{"formula": "CaScAl3O7", "sg": "Cmm2", "xc": "ML-r2SCAN", "Debye temperature θ_D from the average phonon frequency [K]": 840}
{"formula": "LiLa2O6As", "sg": "P-1", "xc": "ML-r2SCAN+U", "Debye temperature θ_D from the average phonon frequency [K]": 667}
{"formula": "Sr6AlRu2O12 (strontium aluminum ruthenium oxide)", "sg": "C2/m", "xc": "ML-r2SCAN", "Debye temperature θ_D from the average phonon frequency [K]": 580}
{"formula": "Ta3Pr2O8Se2", "sg": "Pnnm", "xc": "ML-r2SCAN", "Debye temperature θ_D from the average phonon frequency [K]": 590}